Rough figures, taken from calculations and perturbed at random.

The metastable (0/+) level relative to the valence band maximum obtained with approximate r2SCAN for P replacing Si (P_Si) in β-silicon nitride is 3.33 eV.
For Al on Hf's site next to Y on Zr's site in HfZrO4 (Pc, an ordered alloy), the metastable (2-/-) level relative to the valence band maximum expected from approximate HSE06 is 1.6 eV.
The metastable acceptor ionization energy (-/0) obtained with approximate HSE06 for Na on Zn's site next to a vacancy of S in zinc-blende ZnS (F-43m) is about 1.69 eV.
For a system consisting of B on Be's site in wurtzite BeO (P63mc), the approximate r2SCAN metastable (2-/-) level relative to the valence band maximum is 7.56 eV.
According to approximate r2SCAN, the metastable acceptor ionization energy (-/0) for the Ga-Na pair (Ga_Mg–Na_Mg) in rock-salt magnesium oxide equals 5.34 eV.
Result for the Cl-Ge pair (Cl_O–Ge_Al) in sapphire (alumina), approximate r2SCAN level, metastable (+/2+) level relative to the valence band maximum: 4.15 eV.
What does approximate HSE06 give for the metastable (0/+) level relative to the valence band maximum of Zr on Si's site next to interstitial Cu in alpha-quartz SiO2 (P3221)? about 5.78 eV.
For Al on Hf's site next to interstitial H in HfZrO4 (Pc, an ordered alloy), the metastable (2-/-) level relative to the valence band maximum expected from approximate HSE06 is 3.7 eV.
In approximate HSE06, the metastable acceptor ionization energy (-/0) associated with Sn replacing Al (Sn_Al) in corundum (alumina) is 6.2 eV.
Applied to the Al-In pair (Al_Hf–In_Hf) in monoclinic hafnium oxide (P21/c, #14) (remark: the host may rearrange around Al_Hf–In_Hf(0)), approximate r2SCAN gives the metastable acceptor ionization energy (-/0) as 1.2 eV.
The approximate HSE06 result for the metastable (3-/2-) level relative to the valence band maximum of the C-La pair (C_O–La_Zr) in m-zirconia is 3.75 eV.
Density functional theory with approximate PBE0 puts the metastable (0/+) level relative to the valence band maximum for an O vacancy (V_O) in sinoite (disilicon dinitride oxide) at 1.1 eV.
The approximate HSE06 data give the metastable acceptor ionization energy (-/0) for the Y-F pair (Y_Zr–F_i) in m-zirconia (remark: Y_Zr–F_i(0) can rearrange into a lower defect; the host may rearrange around Y_Zr–F_i(0); Y_Zr–F_i can rearrange into a lower defect) as about 2.10 eV.
The approximate HSE06 metastable (3-/2-) level relative to the valence band maximum for the Ba-Sn pair (Ba_Hf–Sn_Hf) in monoclinic hafnium oxide (P21/c, #14) is 4.98 eV.
At the approximate HSE06 level, the metastable (+/2+) level relative to the valence band maximum for the N-Na pair (N_O–Na_Mg) in B1 magnesium oxide is 0.19 eV.
For the S-S pair (S_O–S_O) in monoclinic hafnium oxide (remark: S_O–S_O(+6) may not be converged; the host may rearrange around S_O–S_O(+6); a level of S_O–S_O may be missing), approximate HSE06 gives the metastable (5+/6+) level relative to the valence band maximum as 1.3 eV.
